Machine-learning estimates, not calculations

- Zr2InN(0001)/tetragonal BaTiO3(100) interface: estimated r2SCAN+rVV10 (remark: this method failed a lab check: work of separation) work of separation (WoS) 3.34 J/m^2
- Si2CN4(100)/c-BN(100) interface: estimated r2SCAN+rVV10 work of separation (WoS) 1.97 J/m^2
- Ta(100)/Dy2O2Te(103) interface: estimated r2SCAN+rVV10 (remark: this method failed a lab check: work of separation) work of separation (WoS) 2.12 J/m^2
- Mo3Si(100)/BaSnF6(01-12) interface: estimated r2SCAN+rVV10 (remark: this method failed a lab check: work of separation) work of separation (WoS) 0.74 J/m^2
- InS(100)/CaHI(001) interface: estimated r2SCAN+rVV10 work of separation (WoS) 0.16 J/m^2
- Nb3Sn(100)/Fe(100) interface: estimated r2SCAN+rVV10 work of separation (WoS) 3.72 J/m^2
- P6/mmm LaZn5(0001) on Pm-3m YbIn(111): estimated r2SCAN+rVV10 work of separation (WoS) 2.63 J/m^2
- Mg(0001)/PbF2(111) stack: estimated r2SCAN+rVV10 (remark: this method failed a lab check: a work of adhesion's change between two substrates) interfacial cleavage energy 0.75 J/m^2